Compound, Space group, Method, Hole mass [m_e]
Ba6YOF13, Pmmm, ML-r2SCAN meta-GGA, 10.5